ML-r2SCAN meta-GGA gives a-Si₀.₇₁La₀.₂B₀.₀₉O₀.₈₇N₀.₆₆ (remark: a learned potential made the glass) an ε(0) of 10.1.

ML-r2SCAN meta-GGA predicts that a-Ge₂₇Sb₂₇P₂₀Te₂₆ (at.%) (remark: a learned potential made the glass) has an ε(0) of 36.1.